Estimates for ideal, clean interfaces

Q: What does surrogate r2SCAN+rVV10 give for NiAl(110) (Pm-3m) on BaMgF4(010) (Cmc2_1) (remark: this method failed a lab check: work of separation)?
A: The separation work is 0.67 J/m^2.